Estimates from a network trained on simulations (not first-principles results).

ML-r²SCAN, quasi-harmonic to first order run on NaYZn6H6Ir4 in F-43m, cubic finished: r²SCAN orientation-averaged coefficient of linear thermal expansion at 300 K = 13.5 ppm/K
ML-r²SCAN, quasi-harmonic to first order run on NaBeVO4 in I-4, tetragonal finished: r²SCAN orientation-averaged coefficient of linear thermal expansion at 300 K = 12.1 ppm/K
ML-r²SCAN, quasi-harmonic to first order run on Sc9Ti3Ga13Au3 in P-3m1 finished: r²SCAN orientation-averaged coefficient of linear thermal expansion at 300 K = 12.7 ppm/K
ML-r²SCAN, quasi-harmonic to first order run on CuRh3Be16Al4 in P3m1, trigonal finished: r²SCAN orientation-averaged coefficient of linear thermal expansion at 300 K = 9.5 ppm/K
ML-r²SCAN+rVV10 run on In8PAs7 in F-43m finished: average linear thermal expansion coefficient at 300 K = 5.0 ppm/K
ML-DFT (r2SCAN) run on MgRu2Sn2 in P4/mbm, tetragonal finished: average linear thermal expansion coefficient at 300 K = 11.2 ppm/K
ML-r²SCAN+rVV10 run on PdS2 in Pbca finished: average linear thermal expansion coefficient at 300 K = 7.6 ppm/K
ML-r²SCAN, quasi-harmonic to first order run on YMnPO6 in P312, trigonal finished: r²SCAN orientation-averaged coefficient of linear thermal expansion at 300 K = 4.4 ppm/K
ML-DFT (r2SCAN) run on Hf3LaN4 in R-3m, rhombohedral finished: average linear thermal expansion coefficient at 300 K = 7.0 ppm/K
ML-DFT (r2SCAN) run on Co6Ga7 in R-3m finished: average linear thermal expansion coefficient at 300 K = 14.1 ppm/K
ML-DFT (r2SCAN) run on CdIn2SnO6 in R3, rhombohedral finished: average linear thermal expansion coefficient at 300 K = 6.7 ppm/K
ML-DFT (r2SCAN) run on Ir2CoB2 in Immm finished: average linear thermal expansion coefficient at 300 K = 7.5 ppm/K
ML-DFT (r2SCAN) run on BaRh2As2 in I4/mmm, tetragonal finished: average linear thermal expansion coefficient at 300 K = 13.6 ppm/K
ML-r²SCAN, quasi-harmonic to first order run on ZrTi2Cu2Hg2Ir in P1, triclinic finished: r²SCAN orientation-averaged coefficient of linear thermal expansion at 300 K = 12.0 ppm/K
ML-r²SCAN, quasi-harmonic to first order run on HgGeSiO5 in C2/c, monoclinic finished: r²SCAN orientation-averaged coefficient of linear thermal expansion at 300 K = 5.9 ppm/K
ML-DFT (r2SCAN) run on FeMnGe in P4/nmm, tetragonal finished: average linear thermal expansion coefficient at 300 K = 14.3 ppm/K
ML-r²SCAN, quasi-harmonic to first order run on WHf in Cmcm, orthorhombic finished: r²SCAN orientation-averaged coefficient of linear thermal expansion at 300 K = 5.9 ppm/K
ML-r²SCAN, quasi-harmonic to first order run on BiRh(BO3)2 in R32 finished: r²SCAN orientation-averaged coefficient of linear thermal expansion at 300 K = 4.3 ppm/K
ML-r²SCAN+rVV10 run on CuAsTe3 in Cmc21 finished: average linear thermal expansion coefficient at 300 K = 14.6 ppm/K
ML-DFT (r2SCAN) run on AuGeS in Amm2, orthorhombic finished: average linear thermal expansion coefficient at 300 K = 11.0 ppm/K
ML-r²SCAN, quasi-harmonic to first order run on AuCrN2 in R-3m, rhombohedral finished: r²SCAN orientation-averaged coefficient of linear thermal expansion at 300 K = 5.0 ppm/K
ML-r²SCAN, quasi-harmonic to first order run on PrHfF7 in P2_1, monoclinic finished: r²SCAN orientation-averaged coefficient of linear thermal expansion at 300 K = 11.2 ppm/K
ML-DFT (r2SCAN) run on lithium hexafluorobismuthate in F-43m, cubic finished: average linear thermal expansion coefficient at 300 K = 32.1 ppm/K
ML-r²SCAN, quasi-harmonic to first order run on DyNi4B in P6/mmm, hexagonal finished: r²SCAN orientation-averaged coefficient of linear thermal expansion at 300 K = 10.0 ppm/K
ML-r²SCAN, quasi-harmonic to first order run on Al3S4 in I-43d finished: r²SCAN orientation-averaged coefficient of linear thermal expansion at 300 K = 15.8 ppm/K
ML-r²SCAN, quasi-harmonic to first order run on Zr4NbN4 in I4/m, tetragonal finished: r²SCAN orientation-averaged coefficient of linear thermal expansion at 300 K = 6.1 ppm/K
ML-DFT (r2SCAN) run on MgZnTi2O6 in C2/c, monoclinic finished: average linear thermal expansion coefficient at 300 K = 7.2 ppm/K
ML-DFT (r2SCAN) run on AgAlS2 in I-42d finished: average linear thermal expansion coefficient at 300 K = 6.3 ppm/K
ML-r²SCAN, quasi-harmonic to first order run on Cr2HgC in Cmcm, orthorhombic finished: r²SCAN orientation-averaged coefficient of linear thermal expansion at 300 K = 12.9 ppm/K
ML-r²SCAN+rVV10 run on ordered GeTe0.5Se0.5 in Pm, monoclinic finished: average linear thermal expansion coefficient at 300 K = 12.7 ppm/K
ML-DFT (r2SCAN) run on Mn24GaAs8Pd7 in P-3m1, trigonal finished: average linear thermal expansion coefficient at 300 K = 15.9 ppm/K
ML-r²SCAN, quasi-harmonic to first order run on Hf13ZnGe12 in Ibam, orthorhombic finished: r²SCAN orientation-averaged coefficient of linear thermal expansion at 300 K = 9.6 ppm/K